Output of a DFT surrogate for known or invented materials

an ML model of a dielectric-dependent hybrid+SOC run on β-In0.5Ga1.5O3–β-In0.25Ga1.75O3 heterointerface, strained to β-AlGaO3 (−201) (remark: this method failed a lab check) finished: valence-band offset (β-In0.5Ga1.5O3 minus β-In0.25Ga1.75O3) = 0.20 eV
an ML model of a dielectric-dependent hybrid+SOC run on β-In0.25Ga1.75O3–β-Al1.25Ga0.75O3 heterointerface, strained to β-AlGaO3 (010) (remark: this method failed a lab check) finished: valence-band offset (β-In0.25Ga1.75O3 minus β-Al1.25Ga0.75O3) = 0.09 eV
an ML model of a dielectric-dependent hybrid+SOC run on BaTiO3–Ba0.5Sr0.5TiO3 heterointerface, strained to Ca0.5Pb0.5Sn0.5Ti0.5O3 (001) (remark: this method failed a lab check) finished: valence-band offset (BaTiO3 minus Ba0.5Sr0.5TiO3) = 0.01 eV
an ML model of a dielectric-dependent hybrid+SOC run on β-Al0.25In0.5Ga1.25O3–β-Al1.5Ga0.5O3 heterointerface, strained to β-Al0.25In0.25Ga1.5O3 (010) (remark: this method failed a lab check) finished: valence-band offset (β-Al0.25In0.5Ga1.25O3 minus β-Al1.5Ga0.5O3) = 0.27 eV
an ML model of a dielectric-dependent hybrid+SOC run on PbZr0.25Ti0.75O3/SrSnO3 on Ba0.5Sr0.5HfO3(001) (remark: this method failed a lab check) finished: valence-band offset (PbZr0.25Ti0.75O3 minus SrSnO3) = 1.49 eV
an ML model of a dielectric-dependent hybrid+SOC run on PbSnO3/Ba0.5Ca0.5TiO3 on BiScO3(001) (remark: this method failed a lab check) finished: valence-band offset (PbSnO3 minus Ba0.5Ca0.5TiO3) = 0.33 eV
an ML model of a dielectric-dependent hybrid+SOC run on SrSn0.25Ti0.75O3–AgTaO3 heterointerface, strained to KTaO3 (001) (remark: this method failed a lab check) finished: valence-band offset (SrSn0.25Ti0.75O3 minus AgTaO3) = -0.51 eV
an ML model of a dielectric-dependent hybrid+SOC run on β-Al0.5Ga1.5O3/β-AlIn0.5Ga0.5O3 on β-Ga2O3(−201) (remark: this method failed a lab check) finished: valence-band offset (β-Al0.5Ga1.5O3 minus β-AlIn0.5Ga0.5O3) = -0.26 eV
an ML model of a dielectric-dependent hybrid+SOC run on β-In0.25Ga1.75O3–β-Al1.25In0.25Ga0.5O3 heterointerface, strained to β-Ga2O3 (010) (remark: this method failed a lab check) finished: valence-band offset (β-In0.25Ga1.75O3 minus β-Al1.25In0.25Ga0.5O3) = 0.10 eV
an ML model of a dielectric-dependent hybrid+SOC run on β-Al1.25In0.25Ga0.5O3–β-AlIn0.25Ga0.75O3 heterointerface, strained to β-Al0.75Ga1.25O3 (001) (remark: this method failed a lab check) finished: valence-band offset (β-Al1.25In0.25Ga0.5O3 minus β-AlIn0.25Ga0.75O3) = -0.08 eV
an ML model of a dielectric-dependent hybrid+SOC run on CaSnO3–K0.5Ag0.5TaO3 heterointerface, strained to KTaO3 (001) (remark: this method failed a lab check) finished: valence-band offset (CaSnO3 minus K0.5Ag0.5TaO3) = -0.90 eV
an ML model of a dielectric-dependent hybrid+SOC run on K0.5Na0.5NbO3/BiAl0.75Ga0.25O3 on AgNbO3(001) (remark: this method failed a lab check) finished: valence-band offset (K0.5Na0.5NbO3 minus BiAl0.75Ga0.25O3) = -0.69 eV
an ML model of a dielectric-dependent hybrid+SOC run on β-Al0.5In0.25Ga1.25O3–β-AlIn0.25Ga0.75O3 heterointerface, strained to β-Al0.5Ga1.5O3 (001) (remark: this method failed a lab check) finished: valence-band offset (β-Al0.5In0.25Ga1.25O3 minus β-AlIn0.25Ga0.75O3) = 0.21 eV
an ML model of a dielectric-dependent hybrid+SOC run on LaScO3–LaGa0.5In0.5O3 heterointerface, strained to KTaO3 (001) (remark: this method failed a lab check) finished: valence-band offset (LaScO3 minus LaGa0.5In0.5O3) = 0.02 eV
an ML model of a dielectric-dependent hybrid+SOC run on β-Al0.75In0.25GaO3/β-Al1.25In0.25Ga0.5O3 on β-Al0.5In0.25Ga1.25O3(001) (remark: this method failed a lab check) finished: valence-band offset (β-Al0.75In0.25GaO3 minus β-Al1.25In0.25Ga0.5O3) = 0.20 eV
an ML model of a dielectric-dependent hybrid+SOC run on KTaO3–BiGaO3 heterointerface, strained to SrHfO3 (001) (remark: this method failed a lab check) finished: valence-band offset (KTaO3 minus BiGaO3) = -0.65 eV
an ML model of a dielectric-dependent hybrid+SOC run on SrSnO3–AgTaO3 heterointerface, strained to SrTiO3 (001) (remark: this method failed a lab check) finished: valence-band offset (SrSnO3 minus AgTaO3) = -1.26 eV
an ML model of a dielectric-dependent hybrid+SOC run on AgNbO3–Ba0.5Sr0.5TiO3 heterointerface, strained to SrZr0.25Ti0.75O3 (001) (remark: this method failed a lab check) finished: valence-band offset (AgNbO3 minus Ba0.5Sr0.5TiO3) = 0.49 eV
an ML model of a dielectric-dependent hybrid+SOC run on SrZr0.5Ti0.5O3–KTa0.5Nb0.5O3 heterointerface, strained to LaScO3 (001) (remark: this method failed a lab check) finished: valence-band offset (SrZr0.5Ti0.5O3 minus KTa0.5Nb0.5O3) = -0.25 eV
an ML model of a dielectric-dependent hybrid+SOC run on NaTa0.25Sb0.75O3–KNb0.5Sb0.5O3 heterointerface, strained to CaTiO3 (001) (remark: this method failed a lab check) finished: valence-band offset (NaTa0.25Sb0.75O3 minus KNb0.5Sb0.5O3) = -0.34 eV
an ML model of a dielectric-dependent hybrid+SOC run on LaScO3/YGa0.25Lu0.75O3 on KTa0.75Nb0.25O3(001) (remark: this method failed a lab check) finished: valence-band offset (LaScO3 minus YGa0.25Lu0.75O3) = -0.35 eV
an ML model of a dielectric-dependent hybrid+SOC run on SrSnO3–PbHfO3 heterointerface, strained to NaTa0.5Sb0.5O3 (001) (remark: this method failed a lab check) finished: valence-band offset (SrSnO3 minus PbHfO3) = -1.58 eV
an ML model of a dielectric-dependent hybrid+SOC run on Na0.5Ag0.5Ta0.5Nb0.5O3–YGa0.5In0.5O3 heterointerface, strained to LaAl0.75Ga0.25O3 (001) (remark: this method failed a lab check) finished: valence-band offset (Na0.5Ag0.5Ta0.5Nb0.5O3 minus YGa0.5In0.5O3) = 0.86 eV
an ML model of a dielectric-dependent hybrid+SOC run on Ba0.5Pb0.5Zr0.5Hf0.5O3–LaScO3 heterointerface, strained to Ba0.5Pb0.5Hf0.25Ti0.75O3 (001) (remark: this method failed a lab check) finished: valence-band offset (Ba0.5Pb0.5Zr0.5Hf0.5O3 minus LaScO3) = 0.47 eV
an ML model of a dielectric-dependent hybrid+SOC run on Ba0.5Pb0.5SnO3–SrTi0.25Ge0.75O3 heterointerface, strained to KTaO3 (001) (remark: this method failed a lab check) finished: valence-band offset (Ba0.5Pb0.5SnO3 minus SrTi0.25Ge0.75O3) = -0.04 eV
an ML model of a dielectric-dependent hybrid+SOC run on PbHfO3/Ba0.5Pb0.5Hf0.75Ge0.25O3 on KTaO3(001) (remark: this method failed a lab check) finished: valence-band offset (PbHfO3 minus Ba0.5Pb0.5Hf0.75Ge0.25O3) = 0.26 eV
an ML model of a dielectric-dependent hybrid+SOC run on KTa0.5Sb0.5O3–CaZrO3 heterointerface, strained to CaZr0.75Ti0.25O3 (001) (remark: this method failed a lab check) finished: valence-band offset (KTa0.5Sb0.5O3 minus CaZrO3) = -0.17 eV
an ML model of a dielectric-dependent hybrid+SOC run on β-Al1.25Ga0.75O3–β-Al1.5In0.5O3 heterointerface, strained to β-Al0.75Ga1.25O3 (−201) (remark: this method failed a lab check) finished: valence-band offset (β-Al1.25Ga0.75O3 minus β-Al1.5In0.5O3) = -0.32 eV
an ML model of a dielectric-dependent hybrid+SOC run on PbHfO3–AgNbO3 heterointerface, strained to LaGaO3 (001) (remark: this method failed a lab check) finished: valence-band offset (PbHfO3 minus AgNbO3) = 0.05 eV
an ML model of a dielectric-dependent hybrid+SOC run on β-Al0.5Ga1.5O3–β-Al1.25In0.25Ga0.5O3 heterointerface, strained to β-In0.25Ga1.75O3 (−201) (remark: this method failed a lab check) finished: valence-band offset (β-Al0.5Ga1.5O3 minus β-Al1.25In0.25Ga0.5O3) = 0.16 eV
an ML model of a dielectric-dependent hybrid+SOC run on NaTa0.25Sb0.75O3–KNbO3 heterointerface, strained to SrTiO3 (001) (remark: this method failed a lab check) finished: valence-band offset (NaTa0.25Sb0.75O3 minus KNbO3) = -0.66 eV
an ML model of a dielectric-dependent hybrid+SOC run on KTaO3–LaAl0.5Sc0.5O3 heterointerface, strained to YAlO3 (001) (remark: this method failed a lab check) finished: valence-band offset (KTaO3 minus LaAl0.5Sc0.5O3) = -0.21 eV